titanium aluminide on top of gallium nitride (10-10) | ML-r2SCAN with HSE06 band edges (remark: this method failed a lab check) | n-type Schottky barrier: 0.63 eV
YCu2 on top of β-Ga2O3 (010) | ML-r2SCAN with HSE06 band edges (remark: this method failed a lab check) | n-type Schottky barrier: 0.16 eV
Os on ZnO(10-10) | ML-r2SCAN with HSE06 band edges (remark: this method failed a lab check) | n-type Schottky barrier: 0.26 eV
ZrNi on top of c-BN (110) | ML-r2SCAN with HSE06 band edges (remark: this method failed a lab check) | n-type Schottky barrier: 3.07 eV
Hf4CuSi4 on top of β-Ga2O3 (-201) | ML-r2SCAN with HSE06 band edges (remark: this method failed a lab check) | n-type Schottky barrier: -0.23 eV
YAg on top of 4H-SiC (0001) | ML-r2SCAN with HSE06 band edges (remark: this method failed a lab check) | n-type Schottky barrier: 1.32 eV
NbSi2 on AlGaN2(000-1) | ML-r2SCAN with HSE06 band edges (remark: this method failed a lab check) | n-type Schottky barrier: 0.92 eV
nickel disilicide on top of 6H-SiC (0001) | ML-r2SCAN with HSE06 band edges (remark: this method failed a lab check) | n-type Schottky barrier: 0.82 eV
Hf5Sn3 on top of 4H-SiC (0001) | ML-r2SCAN with HSE06 band edges (remark: this method failed a lab check) | n-type Schottky barrier: 0.97 eV
pentatantalum trisilicide on top of aluminum nitride (000-1) | ML-r2SCAN with HSE06 band edges (remark: this method failed a lab check) | n-type Schottky barrier: 2.42 eV
ZrVSi on top of β-Ga2O3 (010) | ML-r2SCAN with HSE06 band edges (remark: this method failed a lab check) | n-type Schottky barrier: 0.17 eV
molybdenum monoboride on top of N-terminated diamond (100) | ML-r2SCAN with HSE06 band edges (remark: this method failed a lab check) | n-type Schottky barrier: 3.27 eV